Properties predicted by machine learning for possibly hypothetical materials.

Calculations on the CuPd(110)–TiO2-terminated BaTiO₃(001) interface with ML-r2SCAN+rVV10 with HSE06 band edges yield an n-type Schottky barrier height of 0.25 eV.
With ML-r2SCAN, we obtain for tetragonal Ti₉In₅SnBi₄ (space group P4/mmm) a predicted band gap of 0.00 eV.
Calculations on a neutral Sn vacancy in rhombohedral BeSnO₃ (space group R3c) (Sn-rich) with ML-r2SCAN yield an E_form of 11.35 eV.
With ML-r2SCAN, we obtain for the tetragonal La₂MgCu₃Ge₄ (001) surface (space group P-4m2) a work function Φ of 3.27 eV.
With an ML model of the study of a defect (r2SCAN+rVV10, against HSE06's band edges, with one trapped carrier's self-interaction removed), we obtain for Si on the As site in monoclinic As₄S₄ (space group C2/c) (remark: further charges may be stable) an energy of formation of the defect with the Fermi energy at the gap centre, in the growth limit that favours it of 1.90 eV.
With ML-r2SCAN, we obtain for the (100) surface of Li8Ag32IF39 (space group P4) a surface energy per unit area of 0.46 J m-2.
Calculations on hexagonal TlZr₉O₆N₆ (space group P-62m) with ML-r2SCAN yield a bulk modulus K of 101 GPa.
With ML-r2SCAN, we obtain for a dilute Mn impurity in tetragonal Te (space group I4₁/amd) a solution enthalpy referenced to the pure solute element of -0.85 eV.
Calculations on amorphous Ga₁₀Se₁₄S₇₆ (at.%) with ML-r2SCAN+D3 (remark: a learned potential made the glass) yield a predicted band gap (tail states excluded) of 1.76 eV.
With ML-HSE06 with spin-orbit coupling where it matters, over all directions, we obtain for TaNbV4O9 (space group P-1) (carriers: both) a m_e* of 4.3 m_0.
Calculations on Pd migration by the interstitial mechanism in Pd4CdMgSn2S8 (space group P-42m) (charge: 1, path: the easiest) with ML-HSE06 on a learned potential's paths yield a migration energy barrier of 0.49 eV.
Calculations on tetragonal Sr₃Ca₂Sn₃Te₆Se₂ (space group P-4m2) with ML-r2SCAN+rVV10, quasi-harmonic to first order yield a direction-averaged linear expansion coefficient α_L(300 K) computed with the r2SCAN functional of 16.4 ppm/°C.